Machine-learning estimates, not calculations

Crystal	Case	Functional	Result
wurtzite GaN	first-neighbour pair formed by P at a site normally held by N and a single Sn atom replacing Ga	ML-estimated HSE06	binding energy in the neutral charge state -0.06 eV
bixbyite In2O3	Cl_O-Mg_In complex	ML-estimated HSE06	binding energy, neutral complex from neutral partners 2.7 eV